Surrogate-model predictions

ML-estimated HSE06 gives Ba on Hf's site next to Na on Hf's site in baddeleyite-type HfO2 a binding energy of the pair in charge state -1 of 1.96 eV.